A fitted model's guesses for real and hypothetical materials (not first-principles results)

Compound & Theory & Remark & Conduction band offset (CBO, barrier for electrons) [eV] \\
\hline
4H-SiC with an a-Y0.7Sc0.3O1.09N0.27 overlayer & ML-r2SCAN with hybrid band edges & a learned potential made the glass; this method failed a lab check & -0.02 \\
amorphous Ti0.7Y0.3O1.85 on Ge & ML-r2SCAN with hybrid band edges & a learned potential made the glass; this method failed a lab check & 1.49 \\
GaN with an a-Ge0.8Zr0.2O2 overlayer & ML-r2SCAN with hybrid band edges & a learned potential made the glass; this method failed a lab check & 1.26 \\
amorphous Sn0.6Er0.4O1.1N0.47 on GaN & ML-r2SCAN with hybrid band edges & a learned potential made the glass; this method failed a lab check; 4f levels left out & -0.58 \\
ML WS2 with an a-Si0.8Ta0.2O2.1 overlayer & ML-r2SCAN with hybrid band edges & a learned potential made the glass; this method failed a lab check & 1.80 \\
SiGe3 with an a-Hf0.8Al0.2O1.38N0.35 overlayer & ML-r2SCAN with hybrid band edges & a learned potential made the glass; this method failed a lab check & 1.93 \\
amorphous Tm0.9Zn0.1O1.45 on InP & ML-r2SCAN with hybrid band edges & a learned potential made the glass; this method failed a lab check; 4f levels left out & 2.19 \\
Ge with an a-Si0.6In0.4O1.8 overlayer & ML-r2SCAN with hybrid band edges & a learned potential made the glass; this method failed a lab check & 1.37 \\
amorphous Mg0.6Al0.4O1.2 on GaAs & ML-r2SCAN with hybrid band edges & a learned potential made the glass; this method failed a lab check & 1.83 \\
ML WS2 with an a-Be0.8Hf0.2O1.2 overlayer & ML-r2SCAN with hybrid band edges & a learned potential made the glass; this method failed a lab check & 2.90 \\
GaN with an a-BYS3 overlayer & ML-r2SCAN with hybrid band edges & a learned potential made the glass; this method failed a lab check & 1.70 \\
amorphous Mg0.5Ti0.5O1.09N0.27 on 4H-SiC & ML-r2SCAN with hybrid band edges & a learned potential made the glass; this method failed a lab check & -0.47 \\
ML MoS2 with an a-Sr0.7Al0.3O1.15 overlayer & ML-r2SCAN with hybrid band edges & a learned potential made the glass; this method failed a lab check & 3.39 \\
ML MoS2 with an a-TbO1.09N0.27 overlayer & ML-r2SCAN with hybrid band edges & a learned potential made the glass; this method failed a lab check; 4f levels left out & 2.67 \\
amorphous Mg2Er2O5 on SiGe & ML-r2SCAN with hybrid band edges & a learned potential made the glass; this method failed a lab check; 4f levels left out & 2.00 \\
4H-SiC with an a-GaO1.29N0.14 overlayer & ML-r2SCAN with hybrid band edges & a learned potential made the glass; this method failed a lab check & -1.13 \\
InP with an a-YO0.91N0.39 overlayer & ML-r2SCAN with hybrid band edges & a learned potential made the glass; this method failed a lab check & 1.63 \\
amorphous Ti0.8Al0.2O1.1 on Ge7Sn & ML-r2SCAN with hybrid band edges & a learned potential made the glass; this method failed a lab check & 1.88 \\
Si with an a-B0.8Ta0.2O1.7 overlayer & ML-r2SCAN with hybrid band edges & a learned potential made the glass; this method failed a lab check & 1.66 \\
amorphous Sn0.6Sr0.4O1.6 on 4H-SiC & ML-r2SCAN with hybrid band edges & a learned potential made the glass; this method failed a lab check & -1.42 \\
ML WS2 with an a-Nb0.9Si0.1O2.45 overlayer & ML-r2SCAN with hybrid band edges & a learned potential made the glass; this method failed a lab check & -0.06 \\
Ge with an a-Al0.8B0.2O1.5 overlayer & ML-r2SCAN with hybrid band edges & a learned potential made the glass; this method failed a lab check & 3.21 \\
GaN with an a-HfCaO3 overlayer & ML-r2SCAN with hybrid band edges & a learned potential made the glass; this method failed a lab check & 1.78 \\
amorphous Be0.6Ga0.4O1.2 on InP & ML-r2SCAN with hybrid band edges & a learned potential made the glass; this method failed a lab check & 2.00 \\